Surrogate-model predictions

1. tetragonal CaHI(001) grown on hexagonal LaSeF(10-10): ML-estimated r2SCAN+rVV10 work of separation 0.44 J/m²
2. body-centered cubic Nb(110) grown on hexagonal CuScO2(10-10): ML-estimated r2SCAN+rVV10 (remark: this method failed a lab check: work of separation) work of separation 2.42 J/m²
3. full-Heusler Co2MnSn(111) grown on cubic CoSi(111): ML-estimated r2SCAN+rVV10 work of separation 4.46 J/m²
4. tetragonal AlInP2(100) [zincblende (110)] grown on rhombohedral BiFeO3(11-20): ML-estimated r2SCAN+rVV10 work of separation 2.37 J/m²
5. Cmcm V2B3(010) on Im-3m K(110): ML-estimated r2SCAN+rVV10 work of separation 0.71 J/m²
6. CuPd(110)/CaCO3(10−14) (calcite type): ML-estimated r2SCAN+rVV10 (remark: this method failed a lab check: a work of adhesion's change between two substrates) work of separation 0.73 J/m²
7. hexagonal close-packed Os(0001) grown on cubic YPd3(111): ML-estimated r2SCAN+rVV10 work of separation 3.94 J/m²
8. hexagonal Al5C3N(0001) grown on A-Nd2O3(0001): ML-estimated r2SCAN+rVV10 work of separation 0.99 J/m²